Surrogate-model predictions (not calculations)

ML-r2SCAN+rVV10 run on Ce(111) on MgO(110) (rock salt structure) finished: separation between the metal and substrate slabs = 2.42 Å
ML-r2SCAN+rVV10 run on Au (001) bonded to Ca-terminated CaSnO3 (010) finished: separation between the metal and substrate slabs = 2.50 Å
ML-r2SCAN+rVV10 run on Re (0001) bonded to Al-terminated V2AlC (0001) finished: separation between the metal and substrate slabs = 2.22 Å
ML-r2SCAN+rVV10 run on Bi (0001) bonded to Ti-terminated Ti5Si3 (10−11) finished: separation between the metal and substrate slabs = 1.58 Å